Compound	Space group	Method	Minimum plasma energy ħω_p [eV]
Tl₆Pd₂TiAu	R3	ML-r2SCAN	2.6
Ba2Ga3Sn6	P-62m	ML-r2SCAN	2.5
SnNi₃S₃	P6₃/m	ML-r2SCAN	1.4
Zr₄CuSb	I422	ML-r2SCAN	2.5
CaGa₅Mg₄	P4/mmm	ML-r2SCAN	6.1
Ti₄C₃Ge MAX phase	-	ML-r2SCAN	3.5
Sc₅NCl₈	C2/m	ML-r2SCAN	0.4
Ba₂Pd₃	R3	ML-r2SCAN	1.6
MgGeGa	P6₃/mmc	ML-r2SCAN	4.7
Mn6PtZn	I4/mmm	ML-r2SCAN	2.6
Lu₂MnCo₂	Amm2	ML-r2SCAN	2.0
BaAgIrMg₂	I4̄m2	ML-r2SCAN	3.5
TiMo₅C₅	C2/m	ML-r2SCAN	3.3
Sr₃Ca₂Y₃	Amm2	ML-r2SCAN	1.0
Ba₂Sr₃Si₂	C2/m	ML-r2SCAN	0.8
Yb₃Ni₄	R3̄	ML-r2SCAN	1.5